Values estimated by a neural network for real and hypothetical materials (not simulated directly).

We ran ML-r2SCAN+rVV10 on Mg3Bi4Ge2 (No. 2) and found that its longitudinal sound speed is 2.7 km/s.

When IrPt2Ga8 (C2/m) is calculated with ML-r2SCAN, the resistivity times mean free path along best axis is 13 ×10⁻¹⁶ Ω m².

When SrRhTaO5 (No. 15) is calculated with ML-r2SCAN, the mean sound speed is 3.0 km/s.

We ran ML-r2SCAN with HSE06 band edges on interstitial H in PKU-5 (Al4B6O15) (in the growth that favours it most) (remark: further charges may be stable) and found that its formation energy with Fermi level at valence band top (charge +1) is -1.9 eV.

We ran ML-r2SCAN on Ba2LaAg5Se6 (C2/m) (at 300 K) and found that its tunnelling percent of conductivity is 34.

When Sc5O5C (No. 12) is calculated with ML-r2SCAN, the plasmonic quality −ε1/ε2 at 633 nm is 0.0.

When Ni3PdSe4F24 (P-1) is calculated with ML-r2SCAN, the Debye temperature is 263 K.

We ran ML-r2SCAN+SOC on Sr5Ge2N6 (No. 15) and found that its valence spin splitting is 0.0 meV.

When FrAuH3 (No. 139) is calculated with ML-r2SCAN shifted to the HSE06 gap, the refractive index at 589 nm (along c) is 2.0.

We ran ML-r2SCAN on Sn8AsP7Rh16Se8 (No. 8) and found that its reflectance (633 nm) is 49 %.

We ran ML-r2SCAN on Tc12Fe17 (No. 2) and found that its interband ε2 (1.5 eV) is 44.

When Ca3SiTe2O10 (No. 4) (temperature: 300 K) is calculated with ML-r2SCAN, the isochoric heat capacity is 2.3 MJ/(m³ K).